At the ML-DFT (r2SCAN) level, the (110) surface of Ni2GaAl [Fm-3m] shows a r²SCAN adsorption energy of OOH of 3.08 eV.
At the ML-DFT (r2SCAN) level, the (100) Zr5Ge4 surface [P2_1/c] shows a γ_surf of 1.51 J/m2.
According to ML-hybrid DFT (HSE06), La3MnInO7 [P6_3] has an estimated band gap of 3.07 eV.
According to ML-r²SCAN+rVV10, the hexagonal MoS2(0001)/CuBr(100) interface (remark: this method failed a lab check) has a work of interfacial separation of 0.28 J/m2.
At the ML-r²SCAN+rVV10 level, the (010) LiTlCdS3 surface [Cm] shows an ionisation energy of 6.33 eV.
At the ML-r²SCAN+rVV10 level, R-3m Bi(01-15) on P3221 SiO2(10-10) (remark: this method failed a lab check) shows a work of interfacial separation of 0.98 J/m2.
At the ML-r²SCAN+rVV10 with HSE06 band edges level, Pm-3m NbRh3(100) on R-3m KHoS2(10-14) (remark: this method failed a lab check; 4f levels left out) shows a Schottky barrier to the conduction band of 0.67 eV.
According to ML-DFT (r2SCAN), the (30-1) Li4GaSbO6 surface [C2] has a γ_surf of 1.07 J/m2.
According to ML-DFT (r2SCAN), EuNi2P [Cmcm] has a plasma frequency of 2.76 eV.
At the ML-DFT (r2SCAN) level, a neutral Zn vacancy in Sr6MgZn5 [Cmmm] (Zn-rich) shows a formation enthalpy of 0.44 eV.
According to ML-HSE06 with spin–orbit coupling, the GaP0.25Sb0.75/Zn0.0625Mg0.9375Se heterojunction on InP(001) (remark: this method failed a lab check) has a barrier height for holes going from GaP0.25Sb0.75 to Zn0.0625Mg0.9375Se of 2.29 eV.
At the ML-HSE06 with spin–orbit coupling level, the In0.625Ga0.375As0.3125Sb0.6875/In0.5Al0.5As0.5625Sb0.4375 heterojunction on GaSb(110) (remark: this method failed a lab check) shows a barrier height for electrons going from In0.625Ga0.375As0.3125Sb0.6875 to In0.5Al0.5As0.5625Sb0.4375 of 0.28 eV.
At the ML-DFT (r2SCAN) level, crystalline TiHf on amorphous ZrO2 (remark: a learned potential made the glass; this method failed a lab check) shows a Φ_m,eff of 3.58 eV.
According to ML-HSE06 with spin–orbit coupling, the Al0.25Ga0.75Sb/AlAs0.1875Sb0.8125 heterojunction on GaAs(001) (remark: this method failed a lab check) has a barrier height for electrons going from Al0.25Ga0.75Sb to AlAs0.1875Sb0.8125 of -0.18 eV.
At the ML-DFT (r2SCAN) level, HfGa [Ama2] shows an estimated band gap of 0.00 eV.
According to ML-r²SCAN with HSE06 band edges, antisite Br on the Dy sublattice (Br_Dy) in DyWO4Br [P-1] (in the growth that favours it most) (remark: further charges may be stable) has a defect formation enthalpy with the Fermi energy at midgap of 3.46 eV.
According to ML-DFT (r2SCAN), the (10-10) Sn3Au4 surface [R-3] has a γ_surf of 0.53 J/m2.
At the ML-DFT (r2SCAN) level, Rb2ZnGeTe4 [C2] shows a r2SCAN electronic dielectric constant of 5.90.
At the ML-r²SCANh level, Si(SO4)2 [C2/m] shows an E_form of -1.59 eV atom⁻¹.
At the ML-r²SCAN+rVV10 with HSE06 band edges level, the YVO4(100)/KAuO2(011) interface shows a barrier height for holes going from YVO4 to KAuO2 of -1.37 eV.
At the ML-hybrid DFT (HSE06) level, MgHg2O3 [Cmc2_1] shows an estimated band gap of 0.82 eV.
At the ML-hybrid DFT (HSE06) level, Rb2Y2UTe6 [C2/m] shows an estimated band gap of 1.98 eV.
At the ML-DFT (r2SCAN) level, a dilute Si solute in V [Im-3m] shows a solution enthalpy referenced to the pure solute element of -1.56 eV.
At the ML-r²SCAN+U level, In2GaVO6 [R3] shows a modulus of elasticity in shear of 69 GPa.